Learned estimates of DFT results for materials that may not exist (not simulated directly).

ML-r²SCAN+rVV10 with HSE06 band edges gives SrF₂(111) grown on Zn₂SnO₄(101) [spinel (111)] a valence band lineup (SrF₂ measured from Zn₂SnO₄) of -3.47 eV.
ML-r²SCAN+rVV10 predicts that 1L-PtSe₂ supported on Sn(101) has an unrelaxed separation energy per unit area of 0.48 J m⁻².
ML-r²SCANh gives CaCdSi₂N₄ [I-4, no. 82] (remark: without LO-TO splitting) a highest Γ-point phonon frequency of 941 cm⁻¹.
ML-r²SCAN+rVV10 with HSE06 band edges gives Ta₃Al₂C(100) on top of Ga₇Te₁₀(01-12) (remark: this method failed a lab check) a φ_Bn of 0.83 eV.